Surrogate-model predictions

[estimated HSE06] Hf0.5Zr0.5O2 in hafnia's polar orthorhombic form, with Hf and Zr in alternate (001) planes, La_Zr-Si_Zr pair: binding energy associated with La_Zr(-1) + Si_Zr(0) → La_Zr–Si_Zr(-1) = 0.58 eV
[ML-predicted HSE06] wurtzite GaN, fluorine interstitial paired with interstitial lithium: association energy for F_i(+1) + Li_i(+1) → F_i–Li_i(+2) = 0.01 eV
[ML-HSE06] crystalline InGaZnO4, with Ga and Zn ordered in rows, complex of a Ga atom occupying a Zn site and a Te_O substitution: binding energy of the +3 complex = -0.79 eV
[ML-predicted HSE06] rhombohedral LaAlO3 in R-3c, Be_Al-N_O pair: binding energy (Fermi level at the valence band's top) = 1.56 eV
[ML-predicted HSE06] wurtzite AlN, As_N-Ti_Al complex: binding energy of the +4 complex = -0.98 eV
[ML-estimated HSE06] orthorhombic Si2N2O, Ge on Si's site next to Nb on Si's site: binding energy (positive if they attract) (Ge_Si(-2) + Nb_Si(-1) → Ge_Si–Nb_Si(-3)) = -0.69 eV
[surrogate HSE06] β-Si3N4, Cr_i defect and Hf at a site normally held by Si on neighbouring sites: neutral complex dissociation energy = 0.84 eV
[ML-HSE06] α-quartz SiO2, first-neighbour pair formed by substitutional P on the Si site and one Sc atom in place of a host Si atom: reaction energy gain for P_Si(+1) + Sc_Si(0) → P_Si–Sc_Si(+1) = 0.69 eV
[ML-estimated HSE06] 2H-WSe2, Ca atom occupying a W site paired with a vacancy on the Se site: binding energy (positive if they attract) (Ca_W(-2) + v_Se(0) → Ca_W–v_Se(-2)) = 0.73 eV
[ML-HSE06] monoclinic ZrO2 in P21/c, C_O-Mn_Zr pair: binding energy (attraction positive) for C_O(+6) + Mn_Zr(0) → C_O–Mn_Zr(+6) = 0.66 eV
[surrogate HSE06] cubic Y2O3 in Ia-3, I_O-W_Y complex: binding energy (positive if they attract) (I_O(+1) + W_Y(+2) → I_O–W_Y(+3)) = 0.1 eV
[estimated HSE06] cubic InP in F-43m, Ti substituting for In immediately neighbouring Cl occupying one P site: binding energy of the +1 complex = 0.58 eV